Throughout this document, values are a machine-learned model's estimates of what the named functional would produce, not calculations or measurements. Some random noise has been added.

The relaxed work of adhesion obtained with ML-estimated r2SCAN+rVV10 for the TiN(001)/ε-TaN-type TaN(10-11) interface with 7.2e14 atoms/cm² of F (remark: this method has passed no lab check, and failed one on pairs that react) is about 1.1 J/m².
If ML-estimated HSE06 is used for SnO2 with Pd at an interstitial site sitting right next to P at a site normally held by Sn, the resulting neutral binding energy (referenced to the two isolated neutral defects, positive if pairing is favoured) is 2.2 eV.
[ML-estimated HSE06] The pair stabilization energy (energy saved by combining two neutral defects into a neutral complex) for As occupying one Se site with the Ti_i defect as its nearest neighbour in WSe2 (P63/mmc) is about 2.33 eV.
Turning to the interface between Au(111) and X2 oxyorthosilicate-type Y2SiO5(-111) containing O at 7.9 atoms per nm² (remark: this method failed a lab check: a work of adhesion's change between two substrates), the ML-estimated r2SCAN+rVV10 work of adhesion (energy per area to part the interface into relaxed surfaces, leaving the impurity where the energy is lower) amounts to 1.2 J/m².
Based on ML-estimated HSE06, the neutral-pair binding energy (positive when the pair is more stable than its separate neutral parts) for interstitial vanadium in the first coordination shell of In at a site normally held by Ge in SiGe, ordered as zinc blende (the real alloy is random) is estimated at 1.6 eV.
Applied to the Ag(111)/Ta-ended TaN(0001) (ε-TaN structure) stack with H impurities at 4.3e14 cm⁻² between the layers (remark: this method has passed no lab check, and failed one on pairs that react), ML-estimated r2SCAN+rVV10 gives the relaxed work of separation (cost per unit area of detaching the film, with the impurity on the more favourable face) as about 2.45 J/m2.
